Values estimated by a neural network (not first-principles results).

| crystal | method | remark | work of separation W_sep [J/m²] |
|---|---|---|---|
| AlP (110) [F4̄3m] covered by Nb₃Te (110) [Pm3̄n] | ML-r2SCAN+rVV10 | this method failed a lab check | 3.3 |
| Pm-3m KZnF3(100) on I4/mmm Bi2O2Te(103) | ML-r2SCAN+rVV10 | this method failed a lab check | 0.8 |
| MoTe₂ (0001) [P6₃/mmc] covered by Sb₂S₃ (100) [Pnma], coincidence cell 2 | ML-r2SCAN+rVV10 | this method failed a lab check | 0.3 |
| Cu₂O (110) [Pn3̄m] covered by ScPd₃ (100) [Pm3̄m] | ML-r2SCAN+rVV10 | this method failed a lab check | 2.8 |
| ScNiSb (110) [F4̄3m] covered by YSi₂ (101̄0) [P6/mmm] | ML-r2SCAN+rVV10 | this method failed a lab check | 2.0 |
| Fm-3m Li2S(111) on I41md TaAs(001) | ML-r2SCAN+rVV10 | this method failed a lab check | 1.5 |
| Ni (110) [Fm3̄m] covered by SrMoO₄ (001) [I4₁/a] | ML-r2SCAN+rVV10 | this method failed a lab check | 1.4 |
| I-42d ZnGeP2(110) on Pnma CaTiO3(001) | ML-r2SCAN+rVV10 | this method failed a lab check | 1.2 |
| ZnTe (110) [F4̄3m] covered by BaS (100) [Fm3̄m] | ML-r2SCAN+rVV10 | this method failed a lab check | 0.4 |
| PbSe (100) [Fm3̄m] covered by HoTl (100) [Pm3̄m] | ML-r2SCAN+rVV10 | this method failed a lab check | 2.4 |
| Bi₂S₃ (100) [Pnma] covered by MoS₂ (0001) [R3m] | ML-r2SCAN+rVV10 | this method failed a lab check | 0.3 |
| TeO₂ (110) [P4₁2₁2] covered by KF (100) [Fm3̄m] | ML-r2SCAN+rVV10 | this method failed a lab check | 0.3 |
| CaF₂ (111) [Fm3̄m] covered by YPO₄ (100) [I4₁/amd], coincidence cell 2 | ML-r2SCAN+rVV10 | this method failed a lab check | 1.0 |
| VB₂ (101̄1) [P6/mmm] covered by NiSi (111) [Pnma] | ML-r2SCAN+rVV10 | this method failed a lab check | 3.2 |
| CaSnO₃ (001) [Pnma] covered by CuAu₃ (110) [Pm3̄m] | ML-r2SCAN+rVV10 | this method failed a lab check | 1.4 |
| Ca₂Si (001) [Pnma] covered by BaF₂ (110) [Fm3̄m] | ML-r2SCAN+rVV10 | this method failed a lab check | 0.8 |
| LaYO₃ (110) [Pnma] covered by NbN (101̄0) [P6̄m2] | ML-r2SCAN+rVV10 | this method failed a lab check | 1.4 |
| BaTiO₃ (110) [P4mm] covered by Ti₃Al (101̄0) [P6₃/mmc], coincidence cell 2 | ML-r2SCAN+rVV10 | this method failed a lab check | 2.4 |
| Bi₂Se₃ (0001) [R3̄m] covered by BP (110) [F4̄3m] | ML-r2SCAN+rVV10 | this method failed a lab check | 0.3 |
| RbDyO₂ (101̄4) [R3̄m] covered by TiTc (110) [Pm3̄m] | ML-r2SCAN+rVV10 | this method failed a lab check | 1.2 |
| HoNiSb (110) [F4̄3m] covered by KHoS₂ (0001) [R3̄m] | ML-r2SCAN+rVV10 | this method failed a lab check | 0.3 |
| TaIr₃ (111) [Pm3̄m] covered by LaN (100) [Fm3̄m] | ML-r2SCAN+rVV10 | this method failed a lab check | 2.5 |
| GeTe (110) [Fm3̄m] covered by Bi₂Al₄O₉ (010) [Pbam] | ML-r2SCAN+rVV10 | this method failed a lab check | 0.3 |
| ZrO₂ (100) [Pca2₁] covered by ZnAs (010) [Pbca] | ML-r2SCAN+rVV10 | this method failed a lab check | 0.7 |